Estimated by a model fitted to DFT

wurtzite ZnO (space group P63mc), vacancy left by a missing O atom immediately neighbouring one C atom in place of a host O atom; surrogate HSE06 (remark: shallow levels aren't counted); +4/+2 thermodynamic level (from VBM): 0.05 eV
HfZrO4 (space group Pc), Fe_Zr-S_O pair, an ordered alloy; estimated HSE06; fixed-charge binding energy (q = +7): 1.26 eV
β-Si3N4, In_Si-Na_Si complex; estimated HSE06; energy gain upon In_Si(0) + Na_Si(+1) → In_Si–Na_Si(+1): 0.83 eV
germanium, As on Ge's site next to interstitial Li; estimated HSE06; binding energy with pair and constituents neutral: 0.05 eV